Machine-learning estimates, not calculations

B replacing a Zr atom next to a H interstitial in monoclinic ZrO2 (space group P21/c) was studied in ML-estimated HSE06, where its binding energy for all-neutral constituents equals 5.27 eV.
Within ML-estimated HSE06, the P_Hf-Ta_Hf pair in monoclinic HfO2 (remark: shallow levels aren't counted) is found to have a -3/-4 charge-state transition energy above the VBM of 5.6 eV.
Within ML-estimated HSE06, the Nb_In substitutional defect in the first coordination shell of the Se-on-P substitution in zinc-blende InP (remark: shallow levels aren't counted) is found to have a transition level above valence band (+3/+2) of 0.18 eV.
Within surrogate HSE06, N in place of one Si atom paired with an extra, interstitial Si atom in Si-I is found to have a fixed-charge binding energy for N_Si(0) + Si_i(+1) → N_Si–Si_i(+1) of 3.59 eV.
Within surrogate r2SCAN, Re_Al bound to a nearest-neighbour Al vacancy, q = -2 in AlN (wurtzite) is found to have a kinetic barrier to long-range diffusion of 3.11 eV.
F at an interstitial site and Ti at a site normally held by Ga side by side in wurtzite GaN was studied in ML-predicted HSE06 (remark: shallow levels aren't counted), where its ε(+2/+1) referenced to the valence band edge equals 0.23 eV.
A single O vacancy next to an extra Fe atom between lattice sites in α-quartz SiO2 was studied in ML-predicted HSE06 (remark: shallow levels aren't counted), where its E(+4/+3) − E_VBM equals 0.32 eV.
Within ML-HSE06, N on the C site next to an extra, interstitial Mn atom in 4H-SiC (remark: shallow levels aren't counted) is found to have a ε(+1/0) referenced to the valence band edge of 2.44 eV.
The first-neighbour pair formed by Zn at a site normally held by Ge and a single C atom replacing Ge in diamond-cubic Ge (space group Fd-3m) was studied in ML-estimated HSE06, where its binding energy when E_F lies at mid-gap equals 0.4 eV.
Be at a site normally held by Al immediately neighbouring a single O atom replacing Al in sapphire (Al2O3) was studied in ML-predicted HSE06, where its binding energy evaluated at mid-gap equals 0.56 eV.
Interstitial N atoms with charge -1 in Sc2O3 (bixbyite) was studied in ML-estimated r2SCAN, where its kinetic barrier to long-range diffusion equals 1.55 eV.